ML estimates for real and hypothetical materials (not simulated directly):

Formula & Method & Remark & Hole barrier height [eV] \\
\hline
P-3m1 SiTe2(10-10) on C2221 Y3TaO7(110) & ML-r2SCAN+rVV10 with HSE06 band edges & this method failed a lab check & 3.25 \\
monoclinic Y$_2$SiO$_5$ (20$\bar{1}$) contacted by cementite-type Cr$_3$C (010) & ML-r2SCAN+rVV10 with HSE06 band edges & this method failed a lab check & 4.64 \\
hexagonal AlN (11$\bar{2}$0) contacted by hexagonal NbB$_2$ (10$\bar{1}$1) & ML-r2SCAN+rVV10 with HSE06 band edges & this method failed a lab check & 3.13 \\
tetragonal InGaSb$_2$ (112) [zincblende (110)] contacted by ζ-Fe2N-type W$_2$C (101), fit 3 & ML-r2SCAN+rVV10 with HSE06 band edges & this method failed a lab check & 0.12 \\
Ti$_3$Sb$_4$ (110) (I$\bar{4}$3d) contacted by monoclinic NbSb$_2$ (001) & ML-r2SCAN+rVV10 with HSE06 band edges & this method failed a lab check & 0.41 \\
cubic AlP (100) contacted by orthorhombic ScGe (001) & ML-r2SCAN+rVV10 with HSE06 band edges & this method failed a lab check & 1.56 \\
cubic CaS (100) contacted by hexagonal Ti$_2$AlC (0001) & ML-r2SCAN+rVV10 with HSE06 band edges & this method failed a lab check & 3.32 \\
orthorhombic Al$_4$CO$_4$ (110) contacted by hexagonal Hf (0001) & ML-r2SCAN+rVV10 with HSE06 band edges & this method failed a lab check & 3.37 \\
Fd-3m ScNi2(100) on Pnnm RuP2(001) & ML-r2SCAN+rVV10 with HSE06 band edges & this method failed a lab check & 0.66 \\
Pm-3m RuAl(100) on Fm-3m NaF(100) & ML-r2SCAN+rVV10 with HSE06 band edges & this method failed a lab check & 6.13 \\
cubic CaS (100) contacted by cubic YH$_2$ (111) & ML-r2SCAN+rVV10 with HSE06 band edges & this method failed a lab check & 2.96 \\
rhombohedral LaAlO$_3$ (10$\bar{1}$4) contacted by cubic PtSn$_2$ (110) & ML-r2SCAN+rVV10 with HSE06 band edges & this method failed a lab check & 3.64 \\
cubic CdS (110) contacted by cubic LaPd$_3$ (100) & ML-r2SCAN+rVV10 with HSE06 band edges & this method failed a lab check & 1.92 \\
rhombohedral RbLaO$_2$ (10$\bar{1}$4) contacted by hexagonal Zr$_5$Al$_3$C (10$\bar{1}$0), fit 2 & ML-r2SCAN+rVV10 with HSE06 band edges & this method failed a lab check & 3.58 \\
rhombohedral NaYS$_2$ (0001) contacted by face-centered cubic Al (111), fit 2 & ML-r2SCAN+rVV10 with HSE06 band edges & this method failed a lab check & 0.79 \\
hexagonal K$_3$Sb (0001) contacted by body-centered cubic V (110), fit 2 & ML-r2SCAN+rVV10 with HSE06 band edges & this method failed a lab check & 0.95 \\
α-GaF$_3$ (01$\bar{1}$2) contacted by orthorhombic Pd$_2$B (110) & ML-r2SCAN+rVV10 with HSE06 band edges & this method failed a lab check & 6.82 \\
P4/mmm Ba2Nb5O9(001) on P21/m V2O5(001) & ML-r2SCAN+rVV10 with HSE06 band edges & this method failed a lab check & 2.42 \\
Pbam Y4C5(010) on P63mc AlN(0001)A, fit 2 & ML-r2SCAN+rVV10 with HSE06 band edges & this method failed a lab check & 3.10 \\
orthorhombic InGaN$_2$ (100) [wurtzite (11-20)] contacted by face-centered cubic Ac (100) & ML-r2SCAN+rVV10 with HSE06 band edges & this method failed a lab check & 1.54 \\
Pm-3m SrTl(111) on F-43m InAs(110) & ML-r2SCAN+rVV10 with HSE06 band edges & this method failed a lab check & 0.68 \\
P4/mmm NbIr(110) on Pnnm RuSb2(101) & ML-r2SCAN+rVV10 with HSE06 band edges & this method failed a lab check & 0.31 \\
B3 AlSb (110) contacted by orthorhombic Pd$_3$S (001) & ML-r2SCAN+rVV10 with HSE06 band edges & this method failed a lab check & 0.54 \\
tetragonal Ba$_2$HfS$_4$ (001) contacted by cubic FeNi$_3$ (100) & ML-r2SCAN+rVV10 with HSE06 band edges & this method failed a lab check & 2.38 \\